Surrogate-model predictions

{"formula": "gallium nitride", "case": "V_Ga–Hf_Ga center", "xc": "ML-predicted HSE06", "binding energy for neutral defects (> 0 is attractive) [eV]": 2.82}
{"formula": "monoclinic IGZO", "sg": "P2/m", "case": "Re_Zn–Ca_In center, an ordered alloy", "xc": "ML-HSE06", "binding energy for (Ca_In-Re_Zn)²⁺ formed from Ca_In⁻ + Re_Zn³⁺ (> 0 is attractive) [eV]": 0.95}
{"formula": "cassiterite (tin dioxide)", "case": "Si_Sn–N_O center", "xc": "ML-estimated HSE06", "binding energy for (N_O-Si_Sn)⁰ formed from N_O⁰ + Si_Sn⁰ (> 0 is attractive) [eV]": 0.12}
{"formula": "alpha-alumina", "sg": "R-3c", "case": "Cr_i–Be_Al center", "xc": "estimated HSE06", "binding energy for (Be_Al-Cr_i)⁰ formed from Be_Al⁻ + Cr_i⁺ (> 0 is attractive) [eV]": 1.09}
{"formula": "zinc oxide", "case": "Lu_Zn–Ag_Zn center", "xc": "estimated HSE06", "binding energy for neutral defects (> 0 is attractive) [eV]": 1.95}
{"formula": "3C-silicon carbide", "sg": "F-43m", "case": "Ge_Si–As_C center", "xc": "ML-predicted HSE06", "binding energy for neutral defects (> 0 is attractive) [eV]": -0.1}
{"formula": "monoclinic ZrO2", "sg": "P21/c", "case": "P on O's site next to Sc on Zr's site", "xc": "ML-estimated HSE06", "binding energy for (P_O-Sc_Zr)²⁻ formed from P_O⁻ + Sc_Zr⁻ (> 0 is attractive) [eV]": -0.14}
{"formula": "orthorhombic hafnium oxide", "sg": "Pca21", "case": "Te_O–Li_Hf center", "xc": "estimated HSE06", "binding energy for Fermi level in the middle of the gap (> 0 is attractive) [eV]": 1.29}